# A fitted model's guesses for known or invented materials

SrCu4Sn2 [I4/mcm], (100) surface / ML-RPBE / adsorption energy of H by RPBE: 0.02 eV
orthorhombic Ca4Ni3Ge (021) surface [Pmm2, no. 25] / an ML model of the study of adsorption in HSE06 (starting from r2SCAN's structures) / adsorption energy of NH3 by HSE06: -0.73 eV
orthorhombic FeNi (100) surface [Pnma, no. 62] / an ML model of the study of adsorption in HSE06+D4 (starting from r2SCAN's structures) / adsorption energy of H by HSE06+D4: -0.74 eV
tetragonal LaZrSn (301) surface [I4/mmm, no. 139] / ML-RPBE / adsorption energy of H by RPBE: -0.96 eV
tetragonal Zn3Ag2 (001) surface [P4/nmm, no. 129] / ML-DFT (r2SCAN) / adsorption energy of NH3 by r2SCAN: -0.44 eV
cubic LiPt7 (111) surface [Fm-3m, no. 225] / an ML model of the study of adsorption in HSE06+D4 (starting from r2SCAN's structures) / adsorption energy of CO by HSE06+D4: -2.28 eV
orthorhombic Os2Zn (010) surface [Cmcm, no. 63] / ML-DFT (r2SCAN) / adsorption energy of S by r2SCAN: -1.34 eV
rhombohedral PrNbN2 (10-14) surface [R-3m, no. 166] / an ML model of the study of adsorption in HSE06+D4 (starting from r2SCAN's structures) / adsorption energy of H by HSE06+D4: -0.49 eV
trigonal TiGe15C16 (10-10) surface [P3m1, no. 156] / ML-RPBE / adsorption energy of H by RPBE: -0.85 eV
MnSi [P213], (211) surface / ML-DFT (r2SCAN) / adsorption energy of O by r2SCAN: -0.99 eV
orthorhombic CaYAgB6S12 (010) surface [Imm2, no. 44] / ML-DFT (r2SCAN) / adsorption energy of HCOO by r2SCAN: -1.38 eV
triclinic TiSi2Ru12Au3 (10-1) surface [P1, no. 1] / ML-RPBE / adsorption energy of OH by RPBE: -0.47 eV
tetragonal Ru2WAl (312) surface [P4/mmm, no. 123] / ML-RPBE / adsorption energy of Cl by RPBE: -1.58 eV
monoclinic Li2ZnGeTeS3 (010) surface [Cm, no. 8] / ML-RPBE / adsorption energy of H by RPBE: 0.83 eV
hexagonal LuPdGe (11-21) surface [P-62m, no. 189] / ML-RPBE / adsorption energy of C by RPBE: 2.96 eV
tetragonal Ga3Co3Cu2Pt (101) surface [P4/mmm, no. 123] / ML-RPBE / adsorption energy of H by RPBE: -0.40 eV
K3GaSe3 [P21/c], (010) surface / an ML model of the study of adsorption in HSE06+D4 (starting from r2SCAN+rVV10's structures) / adsorption energy of CO by HSE06+D4: -0.24 eV
orthorhombic Sr2Ir9Ga (001) surface [Cmmm, no. 65] / ML-RPBE / adsorption energy of OH by RPBE: -0.68 eV
orthorhombic strontium titanium oxide (SrTiO3) [Pnma, no. 62], (100) surface / ML-RPBE / adsorption energy of Cl by RPBE: 0.14 eV
CaThSi2 [C2/c], (10-1) surface / ML-RPBE / adsorption energy of O by RPBE: -1.92 eV
orthorhombic Ti3Zn4Al5 (010) surface [Pmmm, no. 47] / ML-RPBE / adsorption energy of S by RPBE: -2.25 eV
hexagonal beryllium monoxide (BeO) [P6_222, no. 180], (10-10) surface / ML-DFT (r2SCAN) / adsorption energy of F by r2SCAN: 0.88 eV
Sc2ZnAl [P4/mmm], (110) surface / ML-RPBE / adsorption energy of Cl by RPBE: -2.39 eV
trigonal NiAg3B4Se2 (2-1-12) surface [P312, no. 149] / an ML model of the study of adsorption in HSE06 (starting from r2SCAN+rVV10's structures) / adsorption energy of CO by HSE06: -1.13 eV
orthorhombic AgAu2Zn (151) surface [Cmmm, no. 65] / ML-DFT (r2SCAN) / adsorption energy of H by r2SCAN: 0.10 eV
orthorhombic BaMgPt2O6 (100) surface [C222_1, no. 20] / an ML model of the study of adsorption in HSE06+D4 (starting from r2SCAN's structures) / adsorption energy of S by HSE06+D4: -0.43 eV
trigonal AgCu2AsSe4 (0001) surface [P312, no. 149] / ML-DFT (r2SCAN) / adsorption energy of H by r2SCAN: 0.29 eV
Mn4Co4Ni4GeSi3 [Cmmm], (311) surface / an ML model of the study of adsorption in HSE06 (starting from r2SCAN's structures) / adsorption energy of H by HSE06: -0.91 eV
tetragonal Ru3Tc2In (100) surface [P4/mmm, no. 123] / ML-RPBE / adsorption energy of OH by RPBE: -0.59 eV
tetragonal Cu2AgP2 (001) surface [P-42m, no. 111] / an ML model of the study of adsorption in HSE06+D4 (starting from r2SCAN's structures) / adsorption energy of HCOO by HSE06+D4: -1.15 eV
orthorhombic TiPdSi (101) surface [Pnma, no. 62] / ML-DFT (r2SCAN) / adsorption energy of O by r2SCAN: -2.54 eV
monoclinic Y3Al2Te4Se6 (100) surface [C2/m, no. 12] / ML-RPBE / adsorption energy of H by RPBE: 0.22 eV